Estimated by a model fitted to DFT

1. AlNbO4(001) on top of cubic CdS(110): ML-r2SCAN+rVV10 work of separation per unit area 0.49 J m-2
2. P63/mmc Ta2AlC(0001) on P21212 Pd7Se4(110): ML-r2SCAN+rVV10 work of separation per unit area 4.19 J m-2
3. Fd-3m Ge(111) on I41/amd YPO4(100): ML-r2SCAN+rVV10 work of separation per unit area 0.7 J m-2
4. PbCl2(100) on top of tetragonal BaTiO3(100): ML-r2SCAN+rVV10 work of separation per unit area 0.44 J m-2
5. Ga(100) on top of Ta5N6(0001): ML-r2SCAN+rVV10 work of separation per unit area 2.32 J m-2
6. Ce(001) on SrO(110) (rock salt structure): ML-r2SCAN+rVV10 (remark: this method failed a lab check: a work of adhesion's change between two substrates) interface separation energy 1.78 J m-2
7. Nb3Te4(10-10) on top of V3Sn(100): ML-r2SCAN+rVV10 work of separation per unit area 2.1 J m-2
8. Mn5Ge3(10-10) on top of t-ZrO2(100): ML-r2SCAN+rVV10 (remark: this method failed a lab check: work of separation) work of separation per unit area 1.41 J m-2